Estimates for ideal, clean interfaces

Calculations on Fm-3m HgPo(100) on Fd-3m Pd13Te3(100) with surrogate r2SCAN+rVV10 yield a W_sep of 2.14 J/m².
Calculations on Pnma TiB(101) on Fm-3m Ca(100) with surrogate r2SCAN+rVV10 yield a W_sep of 2.32 J/m².
With surrogate r2SCAN+rVV10, we obtain for Mo(110) on NbSi2(0001) (C40 structure) (remark: this method has passed no lab check, and failed one on pairs that react) a W_sep of 4.68 J/m².
With surrogate r2SCAN+rVV10, we obtain for Cr(110) on Y-terminated YB2(11−21) (aluminium diboride type) (remark: this method has passed no lab check, and failed one on pairs that react) a W_sep of 2.36 J/m².
With surrogate r2SCAN+rVV10, we obtain for half-Heusler YNiSb(110) on top of cubic KZnF3(100) a W_sep of 1.45 J/m².
With surrogate r2SCAN+rVV10, we obtain for chalcopyrite MgGeAs2(110) on top of PbFCl-type LaSF(001) a W_sep of 0.66 J/m².
With surrogate r2SCAN+rVV10, we obtain for P-62m Pd2Si(10-10) on Pnma LaAsTe(100) (remark: this method failed a lab check: work of separation) a W_sep of 1.29 J/m².
With surrogate r2SCAN+rVV10, we obtain for orthorhombic Na2PtO2(011) on top of orthorhombic YFeO3(100) a W_sep of 1.32 J/m².
With surrogate r2SCAN+rVV10, we obtain for tetragonal V8N(110) on top of tetragonal SrNb4O6(001) a W_sep of 3 J/m².
Calculations on cubic Fe(100) on top of C15 NdPt2(100) with surrogate r2SCAN+rVV10 yield a W_sep of 3.52 J/m².
With surrogate r2SCAN+rVV10, we obtain for P42/mnm CoGa3(111) on R-3m Sb(0001) a W_sep of 0.91 J/m².
Calculations on Im-3m Fe(111) on P63/mmc Ta2AlC(0001) with surrogate r2SCAN+rVV10 yield a W_sep of 4.59 J/m².
With surrogate r2SCAN+rVV10, we obtain for P-3m1 Rb2PtC2(10-10) on Pnma Ba3GeO(010) a W_sep of 0.56 J/m².
With surrogate r2SCAN+rVV10, we obtain for MoSi2-type TaNi2(001) on top of cubic Cs2TeBr6(111) (remark: this method failed a lab check: work of separation) a W_sep of 1.11 J/m².
Calculations on Fm-3m CaF2(110) on I-42m Cu2HgGeS4(110) with surrogate r2SCAN+rVV10 yield a W_sep of 0.42 J/m².
Calculations on Al(001) on Ta2B(101) (CuAl2 type) with surrogate r2SCAN+rVV10 (remark: this method has passed no lab check, and failed one on pairs that react) yield a W_sep of 4.05 J/m².
With surrogate r2SCAN+rVV10, we obtain for hexagonal VP(10-10) on top of zinc-blende AlSb(110) (remark: this method failed a lab check: work of separation) a W_sep of 1.41 J/m².
Calculations on α-Ga(100) on top of tetragonal TiAl3(101) with surrogate r2SCAN+rVV10 yield a W_sep of 2.65 J/m².
With surrogate r2SCAN+rVV10, we obtain for P4/nmm ZrSiS(001) on I4/mcm Co2B(110) a W_sep of 2.33 J/m².
Calculations on rhombohedral NiS(11-20) on top of trigonal Hf2N2S(01-11) with surrogate r2SCAN+rVV10 (remark: this method failed a lab check: work of separation) yield a W_sep of 0.74 J/m².
With surrogate r2SCAN+rVV10, we obtain for tetragonal MnIr(110) on top of trigonal MgCl2(0001) (remark: this method failed a lab check: work of separation) a W_sep of 0.29 J/m².
With surrogate r2SCAN+rVV10, we obtain for trigonal ZrTe2(0001) on top of hexagonal Sm(0001) a W_sep of 1.62 J/m².
Calculations on tetragonal Zr3Te(110) on top of B2 TiRe(100) with surrogate r2SCAN+rVV10 yield a W_sep of 5.37 J/m².
Calculations on rhombohedral NaTmS2(0001) on top of hexagonal Sr3GaN3(0001) with surrogate r2SCAN+rVV10 yield a W_sep of 0.73 J/m².